Q: What does ML-r2SCAN+rVV10 give for triclinic NbBr4F (P-1, #2)?
A: The formation energy is -1.48 eV per atom.

Q: What does ML-r2SCAN+U give for K2MnF5·H2O (P21/m)?
A: The formation energy is -2.47 eV per atom.

Q: What does ML-r²SCAN give for orthorhombic BeZn2SiAsPSe2 (Pmm2, #25)?
A: The formation energy is -0.56 eV per atom.

Task: estimate the ML-r²SCAN result for Sc12ZnGa2Os4O31 (P63mc).
Answer: formation energy -2.82 eV per atom

Q: What does ML-r²SCAN give for tetragonal TiMoB2 (P4mm, #99)?
A: The formation energy is -0.77 eV per atom.

Q: What does ML-r²SCAN give for Ni12CuSb3 (P4/mmm)?
A: The formation energy is -0.06 eV per atom.

Q: What does ML-r²SCAN give for Ca3AgB3Pd6 (P6422)?
A: The formation energy is -0.54 eV per atom.

Task: estimate the ML-r²SCAN result for orthorhombic Ta3CP (Cmcm, #63).
Answer: formation energy -0.76 eV per atom

Q: What does ML-r²SCAN give for tetragonal Ti8Fe2MoRu12 (I-42m, #121)?
A: The formation energy is -0.56 eV per atom.

Task: estimate the ML-r²SCAN result for Ge8Ni4C (Imma).
Answer: formation energy 0.02 eV per atom

Q: What does ML-r²SCAN give for monoclinic SrTh2Zr6N9 (C2/m, #12)?
A: The formation energy is -1.78 eV per atom.

Task: estimate the ML-r²SCAN result for trigonal La4V6InMo3Ru5 (P-3m1, #164).
Answer: formation energy -0.14 eV per atom

Task: estimate the ML-r2SCAN+rVV10 result for hexagonal V2GaN (P6_3/mmc, #194).
Answer: formation energy -0.90 eV per atom

Q: What does ML-r²SCAN give for tetragonal La2NiGa2Ge4 (I4/mmm, #139)?
A: The formation energy is -0.56 eV per atom.

Q: What does ML-r2SCAN+rVV10 give for monoclinic YIF8 (P2_1, #4)?
A: The formation energy is -2.81 eV per atom.

Task: estimate the ML-r2SCAN+rVV10 result for monoclinic CsRh48Te8 (P2/m, #10).
Answer: formation energy -0.12 eV per atom